ML estimates (not simulated directly).

With ML-r²SCAN, we obtain for SnAs2O5 (space group C2/c) an effective hole mass of 2.37 m_e.
Calculations on the (103) surface of Pu4Ti2SiMoS2O5 (space group P4/mmm) with ML-r²SCAN yield a surface energy per unit area of 1.15 J m⁻².